{"compound": "Hf2N2S", "space_group": "P-3m1", "system": "V_Hf defect, under the most favorable growth conditions for the defect", "method": "ML-r2SCAN with HSE06 band edges", "remark": "further charges may be stable", "formation energy with Fermi level at valence band top (charge +2) [eV]": 5.63}
{"compound": "Pb", "space_group": "P43212", "system": "(001) surface", "method": "ML-r²SCAN", "estimated gap at face [eV]": 0.66}